Estimates, from a fitted model

compound | ML-estimated enthalpy of formation [eV per atom]
BiS0.55Se0.45I is -0.38
iron gallium oxide (Fe1.69Ga1.31O4) is -1.91
RbSb5Pb2S15 is -0.35
thulium thallium sulfide (TmTlS2) (Pnma, orthorhombic) is -1.65
S4Ru is -0.40
barium molybdenum oxide (Ba3MoO6) is -2.78
copper arsenide (CuAs2) is -0.07
KGaS2 is -1.26
titanium manganese germanide (Ti6MnGe2) (P-62m, hexagonal) is -0.49
strontium manganese rhodium sulfide (SrMnRhS6) is -0.90
yttrium cobalt bromide (YCo3Br9) is -1.08
CsPF4 is -2.87
Yb1.99Eu0.01O2S is -3.25
potassium ruthenium oxide (K2Ru2O4) is -1.33
TaGe2Br13 is -0.79
Ni3As2F12 is -2.14
SrO3H4 is -1.67
intermetallic Pd0.25CoPt0.75 is -0.11
Nd2SeS2 (R-3m, rhombohedral) is -2.41
titanium boride (TiB3) is -0.79
ErSeCl is -2.31
Er2GeBr2 is -1.62
Rb6TlRu3Br19 is -1.15
MoN0.602As0.258 is -0.37